Estimated by a model fitted to DFT

{"formula": "P63/mmc Sr(0001) on Fm-3m RbH(110)", "xc": "estimated r2SCAN+rVV10", "remark": "this method failed a lab check: work of separation", "work of interfacial separation [J/m²]": 0.51}
{"formula": "I-42m Cu2ZnSiTe4(001) on C2/m BiSe2(100)", "xc": "estimated r2SCAN+rVV10", "work of interfacial separation [J/m²]": 0.6}
{"formula": "Bi₂TeO₅ (100) deposited on Ag₂ZnSnS₄ (001)", "xc": "estimated r2SCAN+rVV10", "work of interfacial separation [J/m²]": 0.46}
{"formula": "BaO (100) deposited on PrScO₃ (101)", "xc": "estimated r2SCAN+rVV10", "work of interfacial separation [J/m²]": 1.9}
{"formula": "Mg (0001) on K2NiF4-structured Sr₂TiO₄ (001)", "xc": "estimated r2SCAN+rVV10", "remark": "this method failed a lab check: a work of adhesion's change between two substrates", "work of separation (WoS) [J/m²]": 0.78}
{"formula": "Nd₂O₂S (0001) deposited on RbTmO₂ (101̄4)", "xc": "estimated r2SCAN+rVV10", "work of interfacial separation [J/m²]": 1.05}
{"formula": "Sb (0001) on TiSi-terminated Mn5Si3-structured Ti₅Si₃ (101̄1)", "xc": "estimated r2SCAN+rVV10", "remark": "this method has passed no lab check, and failed one on pairs that react", "work of separation (WoS) [J/m²]": 1.55}
{"formula": "MgAu (110) deposited on ScAl₃ (110)", "xc": "estimated r2SCAN+rVV10", "work of interfacial separation [J/m²]": 1.98}